Estimates for ideal, clean interfaces

Formula; Method; Remark; Result
Bi2Ir2O7(110) (Fd-3m)/CaCN2(01-12) (R-3m); estimated r2SCAN+rVV10; this method failed a lab check: work of separation; work per unit area to separate the interface into two free surfaces 1.2 J/m^2
Ta(110) in contact with CaCO3(10−14) (calcite structure); estimated r2SCAN+rVV10; this method failed a lab check: a work of adhesion's change between two substrates; reversible work per unit area to separate the interface into two free surfaces 1 J/m^2
InGaO3(10-10) (P6_3/mmc)/MgF2(110) (P4_2/mnm); estimated r2SCAN+rVV10; -; work per unit area to separate the interface into two free surfaces 0.6 J/m^2
P-3m1 TiSe2(0001) on F-43m AlP(111)B; estimated r2SCAN+rVV10; this method failed a lab check: work of separation; work per unit area to separate the interface into two free surfaces 0.2 J/m^2
P4/mmm NbRu(110) on R-3m NaInS2(10-14); estimated r2SCAN+rVV10; this method failed a lab check: work of separation; work per unit area to separate the interface into two free surfaces 2.1 J/m^2
Ti3AlC(111) (Pm-3m)/Ag(111) (Fm-3m); estimated r2SCAN+rVV10; -; work per unit area to separate the interface into two free surfaces 3.1 J/m^2
NbN(10-12) (P-6m2)/Cr(100) (Im-3m); estimated r2SCAN+rVV10; -; work per unit area to separate the interface into two free surfaces 4.9 J/m^2
Pnma Pt2Ge3(100) on P4/mmm MnPd(110); estimated r2SCAN+rVV10; -; work per unit area to separate the interface into two free surfaces 2.7 J/m^2
Pm-3m BaZrO3(100) on Pa-3 PtAs2(100); estimated r2SCAN+rVV10; -; work per unit area to separate the interface into two free surfaces 1 J/m^2
Fm-3m TbAs(100) on Imm2 Cu2GeTe3(010); estimated r2SCAN+rVV10; -; work per unit area to separate the interface into two free surfaces 0.6 J/m^2
Pnma FeB(110) on Fm-3m Pd(100); estimated r2SCAN+rVV10; -; work per unit area to separate the interface into two free surfaces 3.8 J/m^2
LuIr2(111) (Fd-3m)/ErMg(110) (Pm-3m); estimated r2SCAN+rVV10; -; work per unit area to separate the interface into two free surfaces 3.9 J/m^2
R-3m B6As(0001) on P63/mmc MoS2(0001); estimated r2SCAN+rVV10; -; work per unit area to separate the interface into two free surfaces 1.4 J/m^2
Mo(110) in contact with YF3(111) (β-YF3 structure); estimated r2SCAN+rVV10; this method failed a lab check: a work of adhesion's change between two substrates; reversible work per unit area to separate the interface into two free surfaces 0.8 J/m^2
Cmcm SrSn(010) on P213 RhSi(110); estimated r2SCAN+rVV10; -; work per unit area to separate the interface into two free surfaces 1.5 J/m^2
Nb5Se4(110) (I4/m)/Hf2N2S(01-11) (P-3m1); estimated r2SCAN+rVV10; this method failed a lab check: work of separation; work per unit area to separate the interface into two free surfaces 1.5 J/m^2
MgAu(110) (Pm-3m)/ZrNi3(0001) (P6_3/mmc); estimated r2SCAN+rVV10; -; work per unit area to separate the interface into two free surfaces 2.9 J/m^2
HfN(100) (Fm-3m)/HoHg(111) (Pm-3m); estimated r2SCAN+rVV10; -; work per unit area to separate the interface into two free surfaces 2.1 J/m^2
Na(100) (Im-3m)/CaBr2(100) (Pnnm); estimated r2SCAN+rVV10; this method failed a lab check: work of separation; work per unit area to separate the interface into two free surfaces 0.2 J/m^2
NiSb2(101) (Pnnm)/Sr2TiO4(001) (I4/mmm); estimated r2SCAN+rVV10; this method failed a lab check: work of separation; work per unit area to separate the interface into two free surfaces 0.5 J/m^2
R-3m KPrO2(10-14) on R-3m Sb2Te3(0001); estimated r2SCAN+rVV10; -; work per unit area to separate the interface into two free surfaces 0.5 J/m^2
ScPt3(110) (Pm-3m)/GdScO3(001) (Pnma); estimated r2SCAN+rVV10; this method failed a lab check: work of separation; work per unit area to separate the interface into two free surfaces 2.3 J/m^2
PtGe2(010) (Pnnm)/Ni2Si(101) (Pnma); estimated r2SCAN+rVV10; -; work per unit area to separate the interface into two free surfaces 2.5 J/m^2
W(110) (Im-3m)/Zr2Ni(211) (I4/mcm); estimated r2SCAN+rVV10; -; work per unit area to separate the interface into two free surfaces 5 J/m^2